Rough figures, taken from calculations and perturbed at random

monoclinic HfO2 [P21/c], La on Hf's site by approximate HSE06 hybrid DFT (remark: the host may rearrange around La_Hf(+1)) -> (+1/0) defect level above the top of the valence band 0.24 eV
theta-Al2O3 [C2/m], Hf on Al's site next to Hf on Al's site by approximate HSE06 hybrid DFT (remark: the host may rearrange around Hf_Al–Hf_Al(-1); the host may rearrange around Hf_Al–Hf_Al(-2)) -> (-1/-2) defect level above the top of the valence band 6.1 eV